Values estimated by a neural network for real and hypothetical materials.

When HfPd7Si2 (I4/mmm) is calculated with ML-r2SCAN meta-GGA, the second-order elastic constant C13 is 141 GPa.

We ran ML-r²SCAN+rVV10 on LuPoF (P4/nmm, No. 129) and found that its second-order elastic constant C13 is 30 GPa.

When Sc2Au3 (Cmcm, No. 63) is calculated with ML-r2SCAN meta-GGA, the second-order elastic constant C13 is 87 GPa.

When La2PtAu (Pm, No. 6) is calculated with ML-r2SCAN meta-GGA, the second-order elastic constant C13 is 63 GPa.

When Pr3Hf6N11 (P4bm) is calculated with ML-r2SCAN meta-GGA, the second-order elastic constant C13 is 89 GPa.

When ordered Hf1.5Zr0.5Ge (Fmm2, No. 42) is calculated with ML-r2SCAN meta-GGA, the second-order elastic constant C13 is 70 GPa.

When M-fergusonite DyTaO4 is calculated with ML-r2SCAN meta-GGA, the second-order elastic constant C13 is 128 GPa.

We ran ML-r2SCAN meta-GGA on YHfCoZn (P4mm, No. 99) and found that its second-order elastic constant C13 is 64 GPa.

We ran ML-r2SCAN meta-GGA on Mg2CoIrSi2 (Ibam, No. 72) and found that its second-order elastic constant C13 is 70 GPa.

When Sr2CoPtTe6 (P-1, No. 2) is calculated with ML-r²SCAN+U, the second-order elastic constant C13 is 27 GPa.

We ran ML-r2SCAN meta-GGA on SnScCr2Se6 (R3) and found that its second-order elastic constant C13 is 51 GPa.

When ordered ScNiSb0.5As0.5 (I4mm, No. 107) is calculated with ML-r2SCAN meta-GGA, the second-order elastic constant C13 is 71 GPa.

When Co3GaGe2 (P6/mmm, No. 191) is calculated with ML-r2SCAN meta-GGA, the second-order elastic constant C13 is 85 GPa.

We ran ML-r2SCAN meta-GGA on Tm2Sc3Ga3Fe2O5 (I4/mmm, No. 139) and found that its second-order elastic constant C13 is 65 GPa.

We ran ML-r2SCAN meta-GGA on Zr2NiSi2 (C2/m, No. 12) and found that its second-order elastic constant C13 is 93 GPa.

We ran ML-r2SCAN meta-GGA on Ir2GeSb (Pmc2_1, No. 26) and found that its second-order elastic constant C13 is 128 GPa.

We ran ML-r2SCAN meta-GGA on Co6RhP4 (P-6m2, No. 187) and found that its second-order elastic constant C13 is 166 GPa.

When K2Zn2Ga7P9 (Imm2, No. 44) is calculated with ML-r²SCAN+rVV10, the second-order elastic constant C13 is 31 GPa.

When Tl3Si26 (P-3m1, No. 164) is calculated with ML-r2SCAN meta-GGA, the second-order elastic constant C13 is 29 GPa.

We ran ML-r2SCAN meta-GGA on Hf6AlAg12Pt9 (Fmmm, No. 69) and found that its second-order elastic constant C13 is 119 GPa.

When MgYPtAu (Amm2) is calculated with ML-r2SCAN meta-GGA, the second-order elastic constant C13 is 80 GPa.

We ran ML-r2SCAN meta-GGA on Sr5Pt4 (Pnma, No. 62) and found that its second-order elastic constant C13 is 34 GPa.

When SmTiSn (P6_3mc, No. 186) is calculated with ML-r2SCAN meta-GGA, the second-order elastic constant C13 is 40 GPa.

When CePd2Al3 (P6/mmm) is calculated with ML-r2SCAN meta-GGA, the second-order elastic constant C13 is 73 GPa.